1. V3Rb5O10 [P-62c], temperature: 300 K: ML-r2SCAN meta-GGA lattice contribution to thermal conductivity in the isotopically pure limit 0.6 W/m-K
2. Sc2Ge2Se5 [Pnma], at 300 K: ML-r²SCAN+rVV10 lattice contribution to thermal conductivity in the isotopically pure limit 2.1 W/m-K
3. VSr3As3O [Pnma]: ML-r2SCAN meta-GGA κ_L (avg., isotopically pure, 300 K, r2SCAN-BTE) 3 W/m-K
4. ZnBe2Na3P3 [P-62m], temperature: 300: ML-r2SCAN meta-GGA κ_L (avg., isotopically pure, 300 K, r2SCAN-BTE) 4 W/m-K
5. Ga2ZnGeAs4 [I-42m], temperature: 300: ML-r2SCAN meta-GGA κ_L (avg., isotopically pure, 300 K, r2SCAN-BTE) 26 W/m-K
6. SePo2 [Pna21]: ML-r2SCAN meta-GGA κ_L (avg., isotopically pure, 300 K, r2SCAN-BTE) 0.9 W/m-K
7. Mn2K3F7 [I4/mmm], temperature: 300 K: ML-r²SCAN+U lattice contribution to thermal conductivity in the isotopically pure limit 1.4 W/m-K
8. Sc2CaSi3O10 [P21/m], temperature: 300 K: ML-r2SCAN meta-GGA lattice contribution to thermal conductivity in the isotopically pure limit 5 W/m-K
9. V2BeMgAs2O12 [P42/mnm]: ML-r2SCAN meta-GGA κ_L (avg., isotopically pure, 300 K, r2SCAN-BTE) 12 W/m-K
10. C13H11NO [P-1]: ML-r²SCAN+rVV10 κ_L (avg., isotopically pure, 300 K, r2SCAN-BTE) 1.9 W/m-K
11. SnPuRbCl6 [P312], temperature: 300: ML-r²SCAN+rVV10 κ_L (avg., isotopically pure, 300 K, r2SCAN-BTE) 0.6 W/m-K
12. CuBe3BS5 [C2221], at 300 K: ML-r²SCAN+rVV10 lattice contribution to thermal conductivity in the isotopically pure limit 18 W/m-K
13. Hg2SiO4 [Pnma]: ML-r2SCAN meta-GGA κ_L (avg., isotopically pure, 300 K, r2SCAN-BTE) 1.8 W/m-K
14. LuCo3O6 [Cmcm], temperature: 300: ML-r2SCAN meta-GGA κ_L (avg., isotopically pure, 300 K, r2SCAN-BTE) 35 W/m-K
15. Zn10PoTeS8 [P21]: ML-r2SCAN meta-GGA κ_L (avg., isotopically pure, 300 K, r2SCAN-BTE) 10 W/m-K
16. CaSb4Se7 [P-3m1]: ML-r²SCAN+rVV10 κ_L (avg., isotopically pure, 300 K, r2SCAN-BTE) 1.5 W/m-K